Crystal & Space group & Case & Theory & Remark & Result \\
\hline
MgFe2H3 & Cmce & - & ML-r²SCAN & - & elastic constant (C33) 191 GPa \\
CdTePdS2O4 & P21/c & - & ML-r2SCAN + spin-orbit coupling & - & valence spin splitting 0.0 meV \\
cubic ScBeIrZn & F-43m, #216 & - & ML-r²SCAN & - & interband ε2 (0.5 eV) 52 \\
CaTa11Tl4TeCl3F17 & P-1 & - & ML-HSE & - & predicted band gap with spin-orbit coupling 1.2 eV \\
rhombohedral La$_{2}$PdZn & R3m, #160 & - & ML-r2SCAN+rVV10 & - & reflectance (550 nm) 59 % \\
LaZn on β-Ga$_{2}$O$_{3}$(100) & - & - & ML-r2SCAN with HSE06 band edges & this method failed a lab check & hole barrier 4.2 eV \\
monoclinic La$_{3}$C$_{3}$N$_{7}$ & P2/c, #13 & T/K = 300 & ML-r²SCAN & - & four phonon percent of heat carrying phonons scattering 13 \\
BiHfGe2O8 & I-4m2 & - & ML-r²SCAN & - & predicted band gap with spin-orbit coupling 0.0 eV \\
monoclinic MnInVF$_{6}$ & C2, #5 & - & ML-r2SCAN+U & - & predicted least direct gap slope with log volume 1.5 eV \\
triclinic CrBi$_{3}$Cl$_{8}$ & P-1, #2 & - & ML-r2SCAN+U+rVV10 & - & transverse sound speed 1.3 km/s \\
hexagonal Cu$_{5}$Si & P-62m, #189 & - & ML-r²SCAN & - & resistivity times mean free path 9 ×10⁻¹⁶ Ω m² \\
tetragonal CeThAs$_{2}$Te & I4mm, #107 & - & ML-r²SCAN & - & predicted band gap with spin-orbit coupling 0.2 eV \\